Neural-network predictions for known or invented materials (not first-principles results):

| Crystal | Space group | Functional | Remark | Highest Γ-point phonon frequency [cm⁻¹] |
|---|---|---|---|---|
| lead sesquioxide (Pb2O3) | Cmcm | ML-r2SCAN+U | without LO-TO splitting | 548 |